Surrogate-model predictions

Task: estimate the estimated HSE06 result for Sc on Si's site next to interstitial N in 4H-SiC [P63mc] (remark: shallow levels aren't counted).
Answer: (0/-1) acceptor level below the conduction band 1.56 eV